Neural-network predictions:

ML-HSE06 predicts that a neutral O vacancy in Li5Ti7O16 (Pnnm) (O-rich) has a defect formation enthalpy ΔH_f of 5.49 eV.
ML-r2SCAN predicts that GaRuTi2Sr (No. 123) has a plasma frequency ω_p of 2.89 eV.
ML-r2SCAN with HSE06 band edges gives Se on As's site in Zn2Si2AsP3 (C2) (remark: further charges may be stable) a (0/1−) CTL above the VBM of 1.93 eV.
ML-HSE06 gives GdLa3O6 (No. 206) a predicted energy gap of 4.52 eV.
ML-r2SCAN gives the (101) surface plane of WNi2O4 (No. 62) (from the bulk band edges) an ionization potential (IP) of 4.63 eV.
ML-r2SCAN on a learned potential's paths gives Mg migration by the interstitial mechanism in La2ScMg (Imm2) (path: the easiest) an activation energy for migration of 0.28 eV.
ML-r2SCAN+rVV10 gives Ta3AsS6 (No. 26) (remark: without LO-TO splitting) a highest Γ-point phonon frequency of 421 1/cm.
ML-r2SCAN predicts that the amorphous hafnium oxide/AgPt interface, with 2 O/nm² at the interface (remark: a learned potential made the glass) has a work per unit area to separate the interface without relaxation of 1.99 J m-2.
ML-r2SCAN+rVV10 predicts that Fr2Rb3KCl6 (C2/m) has a m_e* of 0.41 m_e.
ML-r2SCAN gives the amorphous zirconia/WCd interface (remark: a learned potential made the glass; this method failed a lab check) an effective workfunction Φ_eff of 3.92 eV.
ML-r2SCAN gives Co2Ni5 (C2/c) a predicted energy gap of 0.00 eV.
ML-r2SCAN, quasi-harmonic to first order predicts that Y2MoN4 (Pnma) has a mean linear thermal expansion coefficient at 300 K from r2SCAN of 6.0 ppm/K.